# Learned estimates of DFT results for possibly hypothetical materials

[ML-DFT-HSE06] (11-21)-oriented RbEu₄(GeN₂)₃I₃ surface (space group #194), from the bulk band edges: electron affinity = 2.0 eV
[ML-DFT-HSE06] (001)-oriented Mg₃CaCu₄O₈ surface (space group #47), from the bulk band edges: electron affinity = 1.4 eV
[ML-DFT-HSE06] MgHg2S3 (space group Cmc21), (010) surface, from the bulk band edges: electron affinity = 4.9 eV
[ML-DFT-HSE06] (110)-oriented Sn₆GeO₈ surface (space group #216), from the bulk band edges: electron affinity = 3.0 eV
[ML-DFT-HSE06] Y2HfO5 (space group Cmcm), (111) surface, from the bulk band edges: electron affinity = 1.0 eV
[ML-r2SCAN+rVV10] (20-1)-oriented RbAg₃Se₂ surface (space group #12), from the bulk band edges: electron affinity = 3.9 eV
[ML-r2SCAN+rVV10] (110)-oriented ordered AcIn₁.₅Ga₁.₅Te₆ surface (space group #87), from the bulk band edges: electron affinity = 4.3 eV
[ML-DFT-HSE06] (10-1)-oriented Y₃Si₃Sb₃W₂O₂₄ surface (space group #14), from the bulk band edges: electron affinity = 3.9 eV
[ML-DFT-HSE06] La3NiGaSe7 (space group P63), (10-10) surface, from the bulk band edges: electron affinity = 3.7 eV
[ML-DFT-HSE06] Cd2Sb2O7 (space group Imma), (11-22) surface, from the bulk band edges: electron affinity = 5.4 eV
[ML-DFT-HSE06] (010)-oriented Ca₃Ge₂B₆O₁₆ surface (space group #2), from the bulk band edges: electron affinity = 1.1 eV
[ML-DFT-r2SCAN] (100)-oriented CsSO₃Cl surface (space group #14), from the bulk band edges: electron affinity = 2.0 eV
[ML-DFT-HSE06] (0001)-oriented ZnTiO₃ surface (space group #148), from the bulk band edges: electron affinity = 2.6 eV
[ML-DFT-HSE06] (001)-oriented NaGa₂AgP₄O₁₄ surface (space group #6), from the bulk band edges: electron affinity = 2.3 eV
[ML-r2SCAN+rVV10] (01-12)-oriented TaNS surface (space group #166), from the bulk band edges: electron affinity = 5.5 eV
[ML-DFT-r2SCAN] CsNaO2 (space group P63/mmc), (0001) surface, from the bulk band edges: electron affinity = -0.3 eV